Neural-network predictions for materials that may not exist (not calculations):

ML-r2SCAN+rVV10 gives amorphous O37B33N30 at 3.372 g/cm³ (remark: a learned potential made the glass) a formation energy per atom (E$_{form}$) of -0.91 eV atom⁻¹.